Estimated by a model fitted to DFT

compound	functional	interface separation energy [J/m^2]
B13C2(01-15) [R-3m] grown on CoGe2(110) [Cmce]	ML-estimated r²SCAN+rVV10	3.11